Estimates, from a fitted model

For each compound: ML-estimated band gap [eV]; ML-estimated Debye temperature [K]; ML-estimated mean atomic volume [Å^3]; ML-estimated bulk modulus [gigapascals]
Cu0.29Ag0.71InTe2: 0.92 169 31.8 37
WO0.15Se1.85: 1.53 231 19.88 53
SrGeSnO5 (C2/c): 4.23 413 13.49 110
Er$_{0.8}$Lu$_{0.2}$Cl$_3$ (#12): 6.35 178 29.7 22
Ga$_{0.68}$In$_{0.32}$As$_{0.1}$Sb$_{0.9}$: 0.47 247 29.5 56
TlTi$_2$IrO$_6$: 1.77 329 13.02 110
Ca2CsSb2Nb3O13: 3.41 355 14.89 64
CsYSn2S6: 2.29 201 28.4 23
K$_3$Cr$_2$P$_{1.2}$Bi$_{1.8}$S$_{12}$: 1.27 215 25.0 24
Ge$_{0.1}$Pb$_{0.93}$Se$_{0.9}$S$_{0.07}$: 0.29 171 28.2 49
CsCuPr1.4S4Sb0.6: 1.76 234 26.0 42
C$_{16}$H$_{22}$Cl$_6$F$_2$Na$_2$Sn (#2): 3.87 218 12.46 10
Zn$_{0.25}$Co$_{2.75}$O$_4$: 1.68 547 9.27 230
Rb$_4$Ge$_3$B$_6$S$_{17}$: 3.10 243 23.0 21
BaLiSb3S6: 1.85 216 25.2 28
Mn2P3Br: 0.99 349 17.99 49
MgSr$_{0.05}$Ca$_{0.95}$Si$_2$O$_6$: 7.90 662 11.02 110
GeAg$_8$O$_6$: 1.47 196 15.07 80
Hf$_{0.8}$Zr$_{0.2}$O$_2$: 5.35 487 11.45 190
V$_5$AgS$_8$: 0.50 328 17.24 90
Mn(CuSe)$_2$: 1.51 220 18.63 62
KV(CuS$_2$)$_2$: 1.46 253 22.0 30
Ga$_{1.2}$Cu$_{0.65}$O$_{2.35}$: 2.59 518 10.33 180
La5As2C12Se9Cl15: 2.94 179 25.1 20